Output of a DFT surrogate (not simulated directly)

orthorhombic LiSi₂N₃ [Cmc2₁], Al substitutional on Si | ML-r2SCAN with HSE06 band edges (remark: further charges may be stable) | transition level above valence band (0/-1): 1.1 eV
rhombohedral GaAlO₃ (gallium aluminum oxide) [R32], Y substitutional on Al | ML-r2SCAN with HSE06 band edges (remark: further charges may be stable) | transition level above valence band (0/-1): 6.6 eV
KSb2 [C2/m], K vacancy | ML-r2SCAN+rVV10 with HSE06 band edges (remark: further charges may be stable) | transition level above valence band (0/-1): 0.0 eV
BiOCl [R-3], Cl vacancy | ML-DD-RSH-CAM (remark: further charges may be stable) | transition level above valence band (0/-1): 4.1 eV